Machine-learning estimates, not calculations

Within estimated HSE06, Y at a Zr site paired with a missing Zr atom in HfZrO4 (Pc) (an ordered alloy) is found to have an energy lowering upon pairing, Y_Zr(0) + v_Zr(0) → Y_Zr–v_Zr(0) of 0.87 eV.

Within ML-predicted HSE06, Re interstitial, q = +1 in In2O3 (Ia-3) (bixbyite) is found to have a diffusion barrier of 2.02 eV.

Within ML-predicted HSE06, the nearest-neighbour pair of one Ge atom in place of a host La atom and Cl at an interstitial site in hexagonal La2O3 (P-3m1) is found to have a pair binding energy at total charge -2 of 0.74 eV.

Within ML-estimated HSE06, a nearest-neighbor pair of an oxygen atom at an interstitial site and zinc substituting for gallium in monoclinic Ga2O3 is found to have a Fermi-level-dependent binding energy at the host's own trapped hole's level of 0.43 eV.

C in place of one Ga atom paired with interstitial Cl in hexagonal GaN was studied in ML-estimated HSE06 (remark: shallow levels aren't counted), where its location of ε(+1/0) above the valence band edge equals 2.18 eV.

Substitutional tantalum on the zinc sublattice beside an iron atom occupying a zinc site in wurtzite ZnO (P63mc) was studied in ML-HSE06 (remark: shallow levels aren't counted), where its transition level above valence band (+2/+1) equals 2.24 eV.

Within ML-predicted HSE06, a nearest-neighbor pair of Re in place of one Zr atom and a P atom occupying an O site in monoclinic ZrO2 (remark: shallow levels aren't counted) is found to have a thermodynamic +2/+1 level above the valence band of 2.51 eV.

Within ML-predicted HSE06, the N monovacancy directly beside the N monovacancy in orthorhombic Si2N2O is found to have a binding energy evaluated at the conduction band's bottom of -0.51 eV.

The O_Si-N_i complex in 4H-SiC was studied in ML-HSE06 (remark: shallow levels aren't counted), where its +1/0 charge-state transition energy above the VBM equals 1.23 eV.

Fe on Sn's site next to In on Sn's site in rutile SnO2 was studied in ML-predicted HSE06 (remark: shallow levels aren't counted), where its transition level above valence band (0/-1) equals 1.51 eV.

Manganese on the strontium site paired with a Zn_Ti substitution in tetragonal SrTiO3 was studied in ML-HSE06 (remark: shallow levels aren't counted), where its transition level above valence band (+3/+2) equals 0.36 eV.

Within ML-estimated HSE06, the V_Si-Cr_i pair in beta-Si3N4 is found to have a binding energy (positive if they attract) (v_Si(-4) + Cr_i(+1) → v_Si–Cr_i(-3)) of 5.04 eV.

Within surrogate HSE06, substitutional S on the O sublattice paired with interstitial F in low quartz (SiO2) is found to have a binding energy of the pair in charge state 0 of 1.96 eV.

Within surrogate HSE06, the K_i-Ni_i pair in zinc-blende GaAs is found to have a binding energy (attraction positive) for K_i(+1) + Ni_i(0) → K_i–Ni_i(+1) of 0.11 eV.

S_Si with a neighbouring V_Si in fluorite-type NiSi2 was studied in ML-predicted r2SCAN, where its kinetic barrier to long-range diffusion equals 1.51 eV.

Within ML-estimated HSE06, substitutional Fe on the Zn sublattice diffusing with a Zn vacancy, q = -1 in ZnSe (zinc-blende) is found to have a migration barrier of 1.4 eV.

A complex of In substituting for Al and Sc substituting for La in rhombohedral LaAlO3 was studied in ML-predicted HSE06, where its stabilization energy of the pair in In_Al(0) + Sc_La(+1) → In_Al–Sc_La(+1) equals 0.25 eV.

Within surrogate r2SCAN, Se_i carrying total charge -2 in YOF (R-3m) (rhombohedral) is found to have an activation energy for migration of 1.55 eV.

Within ML-estimated HSE06, one H atom in an interstitial position immediately neighbouring substitutional Cl on the N site in h-BN (P63/mmc) is found to have a binding energy of the complex formed via Cl_N(+2) + H_i(+1) → Cl_N–H_i(+3) of -1.49 eV.

Within estimated HSE06, O on the Ge sublattice and Mg substituting for Si side by side in SiGe, ordered as zinc blende (the real alloy is random) (remark: shallow levels aren't counted) is found to have a transition level above valence band (0/-1) of 0.78 eV.

Within ML-estimated HSE06, gallium in place of one yttrium atom paired with interstitial nitrogen in bixbyite Y2O3 (remark: shallow levels aren't counted) is found to have a charge transition level (+1/0) below the conduction band minimum of 3.09 eV.

Within estimated r2SCAN, interstitially diffusing Sb with charge +3 in bulk 2H-MoS2 is found to have an activation energy for migration of 1.43 eV.

Within ML-predicted HSE06, a lanthanum atom occupying an aluminum site paired with a La_Al substitution in wurtzite AlN is found to have a binding energy with the Fermi level at the valence band's top of -0.3 eV.

Substitutional Si on the Hf sublattice next to W substituting for Hf in HfO2 (Pca21) was studied in ML-estimated HSE06 (remark: shallow levels aren't counted), where its depth of the -5/-6 level below the CBM equals 0.4 eV.

The Br_S-Sc_W complex in 2H-WS2 was studied in ML-estimated HSE06, where its charge-neutral pair binding energy equals 2.32 eV.

An indium atom occupying an aluminum site beside an In_Al substitution in α-Al2O3 was studied in ML-estimated HSE06 (remark: shallow levels aren't counted), where its transition level above valence band (+1/0) equals 0.31 eV.

Within ML-predicted HSE06, a Sr_Zn substitution next to an extra, interstitial F atom in crystalline InGaZnO4, with Ga and Zn ordered in rows is found to have an energy gain upon Sr_Zn(0) + F_i(-1) → Sr_Zn–F_i(-1) of 0.65 eV.

Substitutional Be on the Ti sublattice diffusing with a Ti vacancy, q = -6 in rutile TiO2 was studied in ML-r2SCAN, where its diffusion barrier equals 1.47 eV.

Fe in interstitial configuration carrying total charge +3 in SnO (tetragonal) was studied in ML-r2SCAN, where its hopping barrier for long-range diffusion equals 0.73 eV.

Within estimated r2SCAN, Cl(Ti) diffusing via V(Ti) in C54 TiSi2 is found to have an energy barrier for diffusion (excluding formation) of 3.82 eV.

A complex of Be at a site normally held by Ga and a single Ga atom replacing P at nearest-neighbour separation in zinc-blende GaP was studied in estimated HSE06 (remark: shallow levels aren't counted), where its thermodynamic charge transition level (-2/-3) from the valence band equals 1.99 eV.

Within ML-predicted HSE06, a single Li interstitial paired with the Cr_i defect at nearest-neighbour distance in silicon (remark: shallow levels aren't counted) is found to have a ε(+2/+1) − E_V of 0.63 eV.